Ge2As2S7 (space group Pna2_1), O on the S site, in the growth environment that most promotes this defect
functional: ML-r2SCAN+rVV10 with HSE06 band edges
remark: further charges may be stable
defect formation energy of the 0 charge state for E_F at the valence band edge: 0.3 eV